Estimates for ideal, clean interfaces

SrNbO3(010) [Pnma]/PaAs2(001) [P4/nmm] interface; surrogate r²SCAN+rVV10; work of separation: 1.87 J/m²
platinum diselenide (0001) [P-3m1]/AlGaN2(010) [Pmc21] [wurtzite (10-10)] interface; surrogate r²SCAN+rVV10 (remark: this method failed a lab check: work of separation); work of separation: 0.53 J/m²
vanadium(110) [Im-3m]/calcium cyanamide (01-12) [R-3m] interface; surrogate r²SCAN+rVV10 (remark: this method failed a lab check: work of separation); work of separation: 1.36 J/m²
PtCoO2(0001) [R-3m]/hafnium triselenide (10-1) [P21/m] interface; surrogate r²SCAN+rVV10 (remark: this method failed a lab check: work of separation); work of separation: 3.01 J/m²
Pm-3m ThRh3(111) on Pm-3m SrMg(100); surrogate r²SCAN+rVV10; work of separation: 2.7 J/m²
diiron boride (211) [I4/mcm]/bismuth(01-12) [R-3m] interface; surrogate r²SCAN+rVV10; work of separation: 2.01 J/m²
Zr3AlN(001) [Cmcm]/gadolinium vanadate (110) [I41/amd] interface; surrogate r²SCAN+rVV10 (remark: this method failed a lab check: work of separation); work of separation: 2.08 J/m²
LaZn(110) [Pm-3m]/zinc fluoride (100) [P42/mnm] interface; surrogate r²SCAN+rVV10 (remark: this method failed a lab check: work of separation); work of separation: 2.45 J/m²